Machine-learning estimates, not calculations

## Li(110) on Ga2O3(0001) (corundum structure)
ML-r2SCAN+rVV10 results
remark: this method failed a lab check: a work of adhesion's change between two substrates
ideal work of separation (W_sep): 2.57 J/m²

## SRO(010) (Pnma) on top of CaMg₂Bi₂(0001) (P-3m1)
ML-r2SCAN+rVV10 results
remark: this method failed a lab check: work of separation
separation work: 2.54 J/m²

## Ti₂InN(0001) (P6₃/mmc) on top of Bi₂Te₂Se(0001) (R-3m)
ML-r2SCAN+rVV10 results
remark: this method failed a lab check: work of separation
separation work: 2.21 J/m²

## P4132 Nb3Al2C(100) on P4/mbm Hf3Si2(100)
ML-r2SCAN+rVV10 results
separation work: 4.89 J/m²

## Mn₂Au(110) (I4/mmm) on top of NbPd₃(112) (I4/mmm)
ML-r2SCAN+rVV10 results
separation work: 3.41 J/m²

## hafnium disilicide (001) (Cmcm) on top of Sr₃As₄(010) (Fdd2)
ML-r2SCAN+rVV10 results
remark: this method failed a lab check: work of separation
separation work: 1.2 J/m²

## Fm-3m HfB12(110) on Fd-3m HfMo2(100)
ML-r2SCAN+rVV10 results
separation work: 5.59 J/m²

## Fd-3m ZnAl2O4(100) on I4/mmm Sr2TiO4(001)
ML-r2SCAN+rVV10 results
separation work: 1.8 J/m²

## C2/m CuAl(001) on P212121 As2O5(100)
ML-r2SCAN+rVV10 results
remark: this method failed a lab check: work of separation
separation work: 3.07 J/m²

## copper diselenide (010) (Pnnm) on top of barium chloride (001) (Pnma)
ML-r2SCAN+rVV10 results
remark: this method failed a lab check: work of separation
separation work: 0.27 J/m²

## P6/mmm TaB2(10-11) on I41md TaP(101)
ML-r2SCAN+rVV10 results
separation work: 2.87 J/m²

## Cu₃Al(100) (Pmmn) on top of PdCu₃(111) (Pm-3m)
ML-r2SCAN+rVV10 results
separation work: 3.72 J/m²